Surrogate-model predictions

crystal, method, remark, work of separation [J/m²]
film of TiAl(101) on shcherbinaite-structured V2O5(001), ML-r2SCAN+rVV10, this method failed a lab check: a work of adhesion's change between two substrates, 3.1
Ti3Al(0001) [P63/mmc] covered by Hf(0001) [P63/mmc], ML-r2SCAN+rVV10, -, 4
film of Ag(001) on orthorhombic perovskite-structured CaSnO3(001), ML-r2SCAN+rVV10, this method failed a lab check: a work of adhesion's change between two substrates, 1
Pa-3 CoS2(100) on Fm-3m Cu(100), ML-r2SCAN+rVV10, -, 1.9
ScVO4(110) [I41/amd] covered by Fe(110) [Im-3m], ML-r2SCAN+rVV10, this method failed a lab check: work of separation, 1.8
MoSe2(0001) [P63/mmc] covered by MgPSe3(0001) [R-3], ML-r2SCAN+rVV10, -, 0.3
Rb2PtCl6(111) [Fm-3m] covered by Cu(100) [Fm-3m], ML-r2SCAN+rVV10, this method failed a lab check: work of separation, 0.8
Sc4C3(100) [I-43d] covered by K3OI(100) [Pm-3m], ML-r2SCAN+rVV10, -, 2